Estimated by a model fitted to DFT

surrogate r2SCAN+rVV10 run on Im3̄m V (110) covered by Fd3̄m MgCu₂ (110) finished: work of separation per unit area = 3.58 J m-2
surrogate r2SCAN+rVV10 run on F4̄3m InSb (111)A covered by Pm3̄m TbHg (111) (remark: this method failed a lab check: work of separation) finished: work of separation per unit area = 2.04 J m-2
surrogate r2SCAN+rVV10 run on I4₁/amd ThSiO₄ (110) covered by 4H SiC (101̄0) finished: work of separation per unit area = 1.65 J m-2
surrogate r2SCAN+rVV10 run on F4̄3m InSb (110) covered by Pnma PtSi (101) (remark: this method failed a lab check: work of separation) finished: work of separation per unit area = 1.52 J m-2
surrogate r2SCAN+rVV10 run on Pnma NiSi (111) covered by Fm3̄m TiC (100) finished: work of separation per unit area = 2.74 J m-2
surrogate r2SCAN+rVV10 run on Al (001)/AlN (112̄0) interface (remark: this method failed its lab check) finished: interface separation energy = 1.98 J m-2
surrogate r2SCAN+rVV10 run on Fm3̄m PbSe (110) covered by I4/mmm Sm₂O₂Te (103) finished: work of separation per unit area = 0.59 J m-2
surrogate r2SCAN+rVV10 run on Pnma YScO₃ (110) covered by P2₁/m TaSe₃ (001) (remark: this method failed a lab check: work of separation) finished: work of separation per unit area = 0.54 J m-2